Crystal; Symmetry; System; Theory; Remark; Result
Cs4BaIr2O9; #107; -; ML-DFT-HSE06; -; estimated energy gap 1.86 eV
amorphous Si42Hf33La25 oxide; -; -; ML-r²SCAN+rVV10; a learned potential made the glass; material density 5.66 g/cm³
a-SiO2/(Tb,Sn)Ox/a-HfO2 (Tb:Sn = 75:25 in the interlayer); -; -; ML-DFT-r2SCAN; "a learned potential made the glass; this method failed a lab check; the HfO2 is largely crystalline"; threshold voltage shift -0.333 V
Ca14In5P15; #160; -; ML-DFT-r2SCAN; -; effective mass of electrons 0.71 m0
MgCd2ZnSe4; #82; Al substituting for Zn (AlZn), in the growth limit that most favours this defect; ML-r²SCAN+rVV10 with HSE06 band edges; further charges may be stable; formation energy ΔEf with the Fermi level at the center of the bandgap -0.57 eV
BaAlH4I; #12; -; ML-DFT-HSE06; -; estimated energy gap 4.21 eV
K2CaCdAs2; P-4m2; -; ML-r²SCAN+rVV10; -; bulk modulus B 30.2 GPa
ThSiAs2RuRhN2; P-4m2; -; ML-DFT-r2SCAN; -; bulk modulus B 181 GPa
HfNbPd; P4/nmm; -; ML-DFT-r2SCAN; -; bulk modulus B 163 GPa
amorphous C87Ba13 at 3.084 g/cm³; -; -; ML-r²SCAN+rVV10; a learned potential made the glass; energy of formation ΔEf 0.30 eV/atom
Cs2PtAs2S6; #147; -; ML-DFT-HSE06; -; formation energy from the elements -0.66 eV/atom
KNdS2; #166; Ba substituting for K (BaK); ML-DFT-HSE06; "further charges may be stable; 4f levels left out"; (+/0) charge transition level above the VBM 3.07 eV
Mn2AlBi; P4/mmm; -; ML-DFT-PBEsol; -; intrinsic resistivity at 300 K 35.3 μΩ·cm
Ga2Te3; Fmm2; -; ML-r²SCAN+rVV10; -; hole effective mass 0.55 m0
ZnO (0001) with a Rh2Sn overlayer; -; -; ML-r²SCAN with HSE06 band edges; this method failed a lab check; barrier height ΦBn -0.04 eV
Fe5Si3C; #11; -; ML-DFT-r2SCAN; -; bulk modulus B 181 GPa
Pb6TeO6F6; #148; -; ML-DFT-r2SCAN; -; estimated energy gap 3.43 eV
Zr3Nb8In3Au2C5; #194; -; ML-DFT-r2SCAN; -; formation energy from the elements -0.62 eV/atom
luzonite-type In0.25Ga0.75As; -; O substituting for As (OAs), in the growth limit that most favours this defect; ML-r²SCAN+rVV10 with HSE06 band edges; further charges may be stable; formation energy ΔEf with the Fermi level at the center of the bandgap 2.05 eV
film of NiAl (110) on CdF2 (111); -; -; ML-r²SCAN+rVV10; this method failed a lab check; work of separation W_sep 0.93 J/m²
orthorhombic ZrGe2 (010) on cubic GaP (111)B; -; -; ML-r²SCAN+rVV10 with HSE06 band edges; this method failed a lab check; barrier height ΦBn 1.38 eV
hexagonal Ti (0001) on orthorhombic Ag3PS4 (010); -; -; ML-r²SCAN+rVV10 with HSE06 band edges; this method failed a lab check; barrier height ΦBn 1.35 eV
SrZr3CS5; #36; -; ML-r²SCAN+rVV10; -; average linear thermal expansion coefficient at 300 K 9.9 ×10⁻⁶ K⁻¹
a-Ga7Te78S15 (at.%); -; -; ML-r²SCAN+rVV10; a learned potential made the glass; material density 5.31 g/cm³